However they are worded, all statements below give machine-learned estimates of the named method's results, not calculations or measurements. Some random noise has been added.

For the pairwise binding energy for one Zn atom in an interstitial position and the B vacancy on neighbouring sites in bulk hexagonal BN (remark: all defects neutral), the surrogate HSE06 value is about 9.7 eV.
In this work, the pair binding energy (energy of the isolated neutral defects minus that of the neutral pair) for a single vanadium atom replacing Ge adjacent to the Mn-on-Ge substitution in SiGe at the surrogate HSE06 level is 0.8 eV.
With the surrogate HSE06 functional, the pair dissociation energy (energy needed to split the neutral pair into isolated neutral defects) for an adsorbed Cu atom trapped at an empty Se lattice site in monolayer WSe2 works out to 2.8 eV.
What does surrogate HSE06 give for the pair binding energy of Y2O3 (Ia-3) containing the Si-on-O substitution and Si on the Y sublattice as nearest neighbours (remark: all defects neutral)? 4.05 eV.
System: La4Rh3 on Si(111) with substitutional Sb on the Si site at the interface (remark: an idealized interface); functional: surrogate r2SCAN; segregation energy per atom (most stable interface position minus a position inside the semiconductor): about -1.49 eV.
With exchange and correlation described by surrogate r2SCAN, the dopant segregation energy (best interface site relative to the semiconductor interior, negative if the interface is preferred) for the Be5Au/Si(001) interface with a substitutional Zn atom (remark: an idealized interface) is -2.21 eV.
In the case of Ni4B3 on Si(001) with one N atom in an interstitial position at the interface (remark: an idealized interface), the segregation energy (minimum dopant energy over interface sites minus its energy within the semiconductor) from surrogate r2SCAN is -1.55 eV.
Here the incremental interstitial binding energy for interstitial Al attached to the dopant-decorated vacancy Sn3V in silicon (remark: all defects neutral) is given by surrogate HSE06 as about 3.1 eV.
The predicted best-site segregation energy (interface minus semiconductor interior) for a single Sn atom replacing Si placed at the LaGe-on-Si(111) interface (remark: an idealized interface), using surrogate r2SCAN, is -0.8 eV.
The interface segregation energy (referenced to the dopant inside the semiconductor, negative if the best interface site attracts it) for substitutional Sb at an interface site in the C49-TiSi2/SiGe(110) stack (remark: an idealized interface), according to surrogate r2SCAN, is -1.00 eV.
The surrogate HSE06 result for the neutral-state binding energy of Co on the Ge sublattice and Pd at a site normally held by Si in adjacent positions in the SiGe (F-43m) lattice is 0.5 eV.
Checked the surrogate r2SCAN relaxed work of separation (impurity left on the energetically preferred surface) for Ta-ended TaN(0001) (tungsten carbide structure) coated with In(101), with B at a dose of 4.5e14 cm^-2 at the boundary (remark: not checked against measurements) and got about 3.07 J/m².
If surrogate HSE06 is used for the 1NN complex of Cd occupying one N site with substitutional Hf on the Si site in orthorhombic Si2N2O (remark: all defects neutral), the resulting defect-pair binding energy is 1.5 eV.
Surrogate r2SCAN dopant segregation energy (best interface site relative to the semiconductor interior, negative if the interface is preferred) for the Na_i defect at the Si(001) face beneath a layer of amorphous TaYO4 (remark: an idealized interface; a learned potential made the glass): about -3.1 eV.
In the surrogate HSE06 description of interstitial Pd with Ca at a site normally held by Al as its nearest neighbour in θ-Al2O3, the neutral complex binding energy is about 4.6 eV.
Question: For a single Au interstitial directly beside the Mn interstitial in SiGe, ordered as zinc blende (the real alloy is random), what is the pair dissociation energy (energy needed to split the neutral pair into isolated neutral defects) in surrogate HSE06? Answer: 0.9 eV.
